However they are worded, all statements below give machine-learned estimates of the named method's results, not calculations or measurements. Some random noise has been added.

Applied to Hf at an interstitial site sitting between the Rh2Si film and the Si(110) surface (remark: an idealized interface), ML-estimated r2SCAN gives the segregation energy (minimum dopant energy over interface sites minus its energy within the semiconductor) as about -2.1 eV.
We report the ML-estimated r2SCAN segregation energy (energy change on moving the dopant from inside the semiconductor to its most stable interface site) for an interface between a-Ca0.8Ge0.2O1.2 and SiGe(001) containing the N_Si substitutional defect (remark: an idealized interface; a learned potential made the glass) as about -1.8 eV.
For the O_i defect in the interfacial region of Hf/Ge(001) (remark: an idealized interface), the solute segregation energy (energy with the dopant at its preferred interface site less that with it in the semiconductor) at the ML-estimated r2SCAN level of theory is about -3.02 eV.
Property: dopant segregation energy (best interface site relative to the semiconductor interior, negative if the interface is preferred); system: Hf3Ge2 on Si(001) with an interstitial H atom at the interface (remark: an idealized interface); ML-estimated r2SCAN value: about -0.9 eV.
Estimated interface segregation energy (referenced to the dopant inside the semiconductor, negative if the best interface site attracts it) for Se on a host lattice site at the interface between W (bcc) and Si(110) (remark: an idealized interface) (ML-estimated r2SCAN): -2.06 eV.
The interfacial segregation energy that ML-estimated r2SCAN assigns to interstitial Zn at the plane of contact between a-HfO2 and Si(001) (remark: an idealized interface; a learned potential made the glass) is about -2.3 eV.
ML-estimated r2SCAN predicts the segregation energy (negative when the best interface site is more stable than a site inside the semiconductor) for an extra Sc atom between lattice sites at the interface of Ca5Ge3 on SiGe(110) (remark: an idealized interface) to be -2.2 eV.
Within ML-estimated r2SCAN, the segregation energy (negative when the best interface site is more stable than a site inside the semiconductor) for a single Se atom replacing Si placed at the Pt2Si (ThH2 type)-on-Si(111) interface (remark: an idealized interface) comes to -1.86 eV.
Modelling substitutional Sn on the Ge site where ZrRu meets Ge(110) (remark: an idealized interface) with ML-estimated r2SCAN, one finds that the minimum segregation energy (interface minus semiconductor interior, at the most favourable site) is -0.5 eV.
The short answer is that the ML-estimated r2SCAN interface segregation energy (lowest-energy interface site minus semiconductor bulk site) for the W_i defect placed at the NiGe-on-Si(111) interface (remark: an idealized interface) is -1.9 eV.
Property: segregation energy (dopant energy at the best interface site minus that inside the semiconductor); system: one B atom in place of a host Si atom at the boundary between Si(001) and a film of CoAl (remark: an idealized interface); ML-estimated r2SCAN value: -0.5 eV.
Turning to In on a host lattice site at the boundary between Ge(111) and a film of CoSi (remark: an idealized interface), the ML-estimated r2SCAN minimum segregation energy (interface minus semiconductor interior, at the most favourable site) amounts to -1.74 eV.
The interfacial segregation energy (energy at the preferred interface site, taking the semiconductor interior as zero) that ML-estimated r2SCAN assigns to B substituting for Ge at an interface site in the YIn/Ge(110) stack (remark: an idealized interface) is -0.8 eV.
The ML-estimated r2SCAN result for the segregation energy (dopant energy at the best interface site minus that inside the semiconductor) of one vanadium atom in an interstitial position at the buried interface of Pt2Ge-covered Si(001) (remark: an idealized interface) is -2.1 eV.
